Approximate values from a learned model for materials that may not exist (not calculations):

Mg2ZnS3 (P63/mcm), at 300 K by ML-DFT (r2SCAN) => median phonon MFP for thermal transport 20 nm
Mg2In5AgS10 (Fd-3m, no. 227), at 300 K by ML-DFT (r2SCAN) => percent 4-phonon contribution to τ⁻¹ of heat-carrying phonons 10
ordered Mg0.75Zn0.25Te (I-42m, no. 121), native Te interstitial, in the growth that favours it most by ML-r2SCAN+rVV10 with HSE06 band edges (remark: further charges may be stable) => defect formation energy ΔH_D,q (q = 0, E_F = E_V) 1.6 eV
SrZrTi2O7 (P2_1/c, no. 14) by ML-DFT (r2SCAN) => speed of sound (transverse waves) 3.8 km/s
Rb4Mg3Cl10 (I4/mmm, no. 139) by ML-hybrid DFT (HSE06) => estimated electronic band gap E_g with SOC included 6.1 eV
LaPtAu (P-62m, no. 189) by ML-DFT (r2SCAN) => density 13 g/cm3
ScNb3S6 (P6_322, no. 182) by ML-DFT (r2SCAN) => Poisson's ratio 0.21
NaIr2O6 (P321) by ML-DFT (r2SCAN) => Young's modulus (Y) 234 GPa
CdInAlS4 (I-4) by ML-hybrid DFT (HSE06) => estimated minimum direct energy gap 3.2 eV
Dy3AlN (P3m1, no. 156) by ML-DFT (r2SCAN) => Pugh ratio (K/G) 1.5
BaThBr6 (Pmma) by ML-DFT (r2SCAN) => r²SCAN energy gap without spin-orbit interaction 3.0 eV
CsNa2Ba6(BO3)5 (C2) by ML-DFT (r2SCAN) => polaron effective mass m*_p (electron) 1.3 m_0